Machine-learning estimates, not calculations

YH2(111) on Cu6Sn5(001) was studied in ML-estimated r²SCAN+rVV10, where its work of separation equals 1.72 J m⁻².

Fm-3m RaF2(111) on F-43m GaSb(111)B was studied in ML-estimated r²SCAN+rVV10, where its work of separation equals 0.92 J m⁻².

C2/m Pt3Si(11-1) on Pbcm PbO(100) was studied in ML-estimated r²SCAN+rVV10 (remark: this method failed a lab check: work of separation), where its work of separation equals 0.88 J m⁻².

P63/mmc Er(0001) on Pm-3m HoTl(100) was studied in ML-estimated r²SCAN+rVV10, where its work of separation equals 2.64 J m⁻².

Within ML-estimated r²SCAN+rVV10, ScPd3(100) on Ni2In3(10-10) is found to have a work of separation of 2.79 J m⁻².

InPO4(010) on CaO(100) was studied in ML-estimated r²SCAN+rVV10, where its work of separation equals 0.72 J m⁻².

Fm-3m PtSn2(111) on I4/mmm Mn2Au(001) was studied in ML-estimated r²SCAN+rVV10, where its work of separation equals 2.09 J m⁻².

Within ML-estimated r²SCAN+rVV10, Nb4O5(201) on Ni(111) is found to have a work of separation of 2.64 J m⁻².

Within ML-estimated r²SCAN+rVV10, Mg3NF3(100) on TiNiSn(100) is found to have a work of separation of 1.38 J m⁻².

Fm-3m Ac(111) on P42/nmc Nb4O5(201) was studied in ML-estimated r²SCAN+rVV10, where its work of separation equals 2.06 J m⁻².

Within ML-estimated r²SCAN+rVV10, MoSi2(001) on Pd13Te3(100) is found to have a work of separation of 3.89 J m⁻².

Within ML-estimated r²SCAN+rVV10, Pd20Te7(11-20) on Ta2Ni(211) is found to have a work of separation of 4.16 J m⁻².

Within ML-estimated r²SCAN+rVV10, Fm-3m Ir(100) on I-4 Cu2ZnSnS4(001) (remark: this method failed a lab check: work of separation) is found to have a work of separation of 2.34 J m⁻².

Within ML-estimated r²SCAN+rVV10, P63/mmc Sm(0001) on Fd-3m LaMg2(111) is found to have a work of separation of 1.84 J m⁻².

Within ML-estimated r²SCAN+rVV10, Fe4N(100) on Au(110) is found to have a work of separation of 3.72 J m⁻².

Fd-3m PrMg2(111) on R-3m Y2C(10-14) was studied in ML-estimated r²SCAN+rVV10, where its work of separation equals 1.5 J m⁻².

Mo2C(010) on Ta(111) was studied in ML-estimated r²SCAN+rVV10, where its work of separation equals 5.49 J m⁻².

B6As(01-12) on Hf2N2S(0001) was studied in ML-estimated r²SCAN+rVV10, where its work of separation equals 1.96 J m⁻².

CoGa3(001) on In4Te3(010) was studied in ML-estimated r²SCAN+rVV10 (remark: this method failed a lab check: work of separation), where its work of separation equals 1.04 J m⁻².

Nb3B4(001) on PbCl2(001) was studied in ML-estimated r²SCAN+rVV10 (remark: this method failed a lab check: work of separation), where its work of separation equals 1.5 J m⁻².

BaWO4(101) on BaPdS2(010) was studied in ML-estimated r²SCAN+rVV10, where its work of separation equals 0.93 J m⁻².

Within ML-estimated r²SCAN+rVV10, V(100) on CdTe(111)B (remark: this method failed a lab check: work of separation) is found to have a work of separation of 2.21 J m⁻².

MnAs(10-10) on TaN(10-11) (P-6m2) was studied in ML-estimated r²SCAN+rVV10, where its work of separation equals 2.53 J m⁻².

Within ML-estimated r²SCAN+rVV10, BaMg2As2(0001) on RbDyS2(10-11) is found to have a work of separation of 0.54 J m⁻².